HgSb$_{2}$S$_{4}$(110) surface (space group C2/m, monoclinic); ML-r2SCAN+rVV10; ionization energy 5.65 eV
Cs$_{2}$PoCl$_{6}$(111) surface (space group Fm$\bar{3}$m, cubic); ML-r2SCAN+rVV10; ionization energy 6.69 eV
Ca$_{4}$HfN$_{4}$(001) surface (space group C2/m, monoclinic); ML-r2SCAN; ionization energy 2.03 eV
Ti$_{11}$O$_{18}$(1$\bar{2}$1) surface (space group P1, triclinic); ML-r2SCAN+U+rVV10; ionization energy 4.07 eV
YMg4ScAg2Te8 (space group P1), (100) surface; ML-r2SCAN+rVV10; ionization energy 5.76 eV
ZnGeAsP(011) surface (space group I2$_{1}$2$_{1}$2$_{1}$, orthorhombic); ML-r2SCAN; ionization energy 4.95 eV
MnO2 (space group Pa-3), (100) surface; ML-r2SCAN; ionization energy 7.03 eV
Ge$_{2}$Se$_{3}$(10$\bar{1}$) surface (space group P2$_{1}$/c, monoclinic); ML-r2SCAN+rVV10; ionization energy 5.69 eV
cotunnite strontium difluoride(100) surface; ML-r2SCAN; ionization energy 8.06 eV
MgCeV$_{2}$Se$_{8}$(100) surface (space group I$\bar{4}$m2, tetragonal); ML-r2SCAN; ionization energy 5.91 eV
TlGe2AsS4 (space group I-42m), (101) surface; ML-r2SCAN; ionization energy 5.47 eV
SrMn$_{3}$Au$_{5}$S$_{10}$(010) surface (space group Iba2, orthorhombic); ML-r2SCAN; ionization energy 5.73 eV